Machine-learning estimates for known or invented materials:

ML-DFT (r2SCAN) run on MgBeTe2 [R3m, no. 160] finished: maximum longitudinal piezoelectric voltage coefficient = 26 mV m/N
ML-r2SCAN+rVV10 and r2SCAN run on ordered AgTe0.5SeS0.5 [Cc, no. 9] finished: maximum longitudinal piezoelectric voltage coefficient = 359 mV m/N
ML-DFT (r2SCAN) run on LiCaMgAlS4 [Pc, no. 7] finished: maximum longitudinal piezoelectric voltage coefficient = 135 mV m/N
ML-r2SCAN+rVV10 and r2SCAN run on Ba2ScGaS5 [Cmc21] finished: maximum longitudinal piezoelectric voltage coefficient = 32 mV m/N